Neural-network predictions for real and hypothetical materials (not simulated directly)

crystal  symmetry  method  free-carrier plasma frequency [eV]
ScZr2Ni3  P4/mmm  ML-r2SCAN  4.95